These calculated values have been blurred a little, so none is exact

| crystal | symmetry | case | theory | remark | result |
|---|---|---|---|---|---|
| theta-Al2O3 | - | V_{Al} | approximate HSE06 | v_Al(-3) may not be converged | transition level above valence band (-2/-3) 2.04 eV |
| α-quartz SiO2 | - | Ga_{Si}–Ge_{Si} center | approximate HSE06 | - | transition level above valence band (+1/0) 0.45 eV |
| monoclinic HfO2 | - | O-vacancy-assisted migration of O-site F, q=+3 | approximate r2SCAN | The guest and the vacancy have formal charges of one sign, so they may repel, and be kept together only by the definition | migration barrier (within the (1 0 0) plane) 1.66 eV |
| rutile GeO2 | P42/mnm | As on Ge's site next to F on O's site | approximate HSE06 | - | binding energy (positive if they attract) (Fermi level at mid-gap) -0.91 eV |
| wurtzite AlN | P63mc | Ca on Al's site next to S on N's site | approximate HSE06 | - | binding energy (positive if they attract) (Ca_Al(0) + S_N(+1) → Ca_Al–S_N(+1)) 0.3 eV |
| diamond-cubic Ge | #227 | V_{Ge}–F_{i} center | approximate HSE06 | - | binding energy (positive if they attract) (v_Ge(0) + F_i(-1) → v_Ge–F_i(-1)) 1.58 eV |
| 4H-SiC | P63mc | P on C's site next to interstitial O | approximate HSE06 | - | binding energy (positive if they attract) (between neutral defects) -0.59 eV |
| beta-Si3N4 | #176 | Mg_{Si}–O_{N} center | approximate HSE06 | the host may rearrange around Mg_Si–O_N(-3); the host may rearrange around O_N(-1) | binding energy (positive if they attract) (Mg_Si(-2) + O_N(-1) → Mg_Si–O_N(-3)) -0.49 eV |